Neural-network predictions for possibly hypothetical materials (not calculations).

Within ML-HSE06 with spin-orbit coupling where it matters, averaged at 300 K, over all directions, Zn5Cu2Ag5Au3I20 in I-4, no. 82 is found to have a ⟨mh*⟩ (HSE06) of 1.70 m₀.